Calculated results with some random noise added

According to approximate HSE06, the B–Sc complex (B(C)–Sc(Si)) in 4H-CSi (remark: B_C–Sc_Si can rearrange into a lower defect) has a complex binding energy (> 0 is attractive) for B(C)^{0} + Sc(Si)^{0} ⇌ (B(C)–Sc(Si))^{0} of 1.74 eV.